Estimated by a model fitted to DFT

Within ML-estimated hybrid DFT (HSE06), the Ta_Hf–B_Hf complex in monoclinic hafnium zirconate [#7] (an ordered alloy) is found to have an association energy for B_Hf^-1 + Ta_Hf^-1 → (B_Hf-Ta_Hf)^-2 (positive if bound) of 0.33 eV.
The Ni_i–V_O complex in zinc monoxide was studied in surrogate hybrid DFT (HSE06), where its association energy for EF = Ev + Eg/2 (positive if bound) equals -0.16 eV.
Within estimated hybrid DFT (HSE06), Fe on Cd's site next to Zr on Cd's site in zinc-blende CdTe [F-43m] is found to have an association energy for Fe_Cd^0 + Zr_Cd^+2 → (Fe_Cd-Zr_Cd)^+2 (positive if bound) of 0.15 eV.
Al on Si's site next to interstitial O in α-quartz SiO2 [P3221] was studied in estimated hybrid DFT (HSE06), where its association energy for neutral defects (positive if bound) equals 1.67 eV.
Within ML-estimated hybrid DFT (HSE06), Se on O's site next to interstitial F in monoclinic ZrO2 [P21/c] is found to have an association energy for Se_O^+3 + F_i^0 → (Se_O-F_i)^+3 (positive if bound) of 2.09 eV.
The V_Si–Au_Si complex in 4H-carborundum [#186] was studied in ML-predicted hybrid DFT (HSE06), where its association energy for n-type limit, EF = Ec (positive if bound) equals -1.58 eV.
Within ML-hybrid DFT (HSE06), the Si_O–Al_Hf complex in m-hafnium(IV) oxide is found to have an association energy for neutral defects (positive if bound) of 4 eV.
Within ML-predicted hybrid DFT (HSE06), interstitial Fe next to interstitial O in diamond cubic Si [Fd-3m] is found to have an association energy for Fe_i^+1 + O_i^0 → (Fe_i-O_i)^+1 (positive if bound) of 0.44 eV.